Surrogate-model predictions

cubic LaZn (110)/C15 HfMo<sub>2</sub> (111) interface by estimated r2SCAN+rVV10 -> separation work 3.47 J/m^2
cubic RhSi (100)/hexagonal Tm (10-11) interface by estimated r2SCAN+rVV10 -> separation work 3.7 J/m^2
fcc Cu (111)/tetragonal Fe<sub>2</sub>B (001) interface by estimated r2SCAN+rVV10 -> separation work 3.74 J/m^2
cubic La (111)/cubic PbSe (100) interface by estimated r2SCAN+rVV10 (remark: this method failed a lab check: work of separation) -> separation work 1.74 J/m^2